Values estimated by a neural network.

monolayer BiOBr/Rh(100)
functional: ML-r²SCAN+rVV10 with HSE06 band edges
remark: this method failed a lab check
φBn: -0.38 eV

K2SnCl6(100)/BaCoO3(10-10) [P6_3/mmc]
functional: ML-r²SCAN+rVV10
remark: this method failed a lab check
work of separation per unit area: 0.38 J/m²

CrHf on amorphous ZrO2
functional: ML-DFT (r2SCAN)
remark: a learned potential made the glass; this method failed a lab check
effective metal work function: 3.72 eV

Sn3SeS3 in Cmcm
functional: ML-hybrid DFT (HSE06)
estimated E_gap: 0.00 eV

non-crystalline As30Sb15Se55 (at.%)
functional: an ML model of a learned potential
mass density: 4.59 g/cm^3

Nb2SiO7 in C2/c, #15, O_i
functional: ML-r²SCAN+rVV10 with HSE06 band edges
remark: further charges may be stable
(+/0) CTL above the VBM: 1.90 eV

YPt3(110)/ZnIn2Te4(001) stack, lattice match 2
functional: ML-r²SCAN+rVV10 with HSE06 band edges
remark: this method failed a lab check
φBn: 0.82 eV

Ge4TeS3 in R3m, #160, Cu_Ge, in the growth that favours it most
functional: ML-r²SCAN+rVV10 with HSE06 band edges
remark: further charges may be stable
formation energy (EF = Eg/2): -0.18 eV

V3GaSr8O16 in P-1, #2
functional: ML-r²SCAN+U
shear modulus: 71 GPa

BaMg2 in Fmmm
functional: ML-rev-vdW-DF2
estimated E_gap: 0.00 eV

crystalline Ti3HfN4 on amorphous Al2O3, interfacial oxygen 4.5 nm⁻²
functional: ML-DFT (r2SCAN)
remark: a learned potential made the glass
work of separation W_sep without relaxation: 4.09 J/m²

Cu with Sc in solid solution (900 K)
functional: ML-DFT (r2SCAN)
free energy change per solute atom on segregation from the bulk to grain boundaries: -0.78 eV

amorphous As37Si6Se38Te19
functional: ML-r²SCAN+D3
remark: a learned potential made the glass
energy of formation: -0.03 eV/atom

Ba8Si3Sn4GeAs16 in P4_2/mmc, #131
functional: ML-G0W0 with spin-orbit coupling
estimated E_gap: 1.01 eV

CoMo2Se2 in Ibam, #72
functional: ML-DFT (r2SCAN)
plasma energy ħω_p: 1.76 eV

amorphous Ge66La18Sn16 oxide
functional: ML-DFT (r2SCAN)
remark: a learned potential made the glass
static dielectric constant: 11.3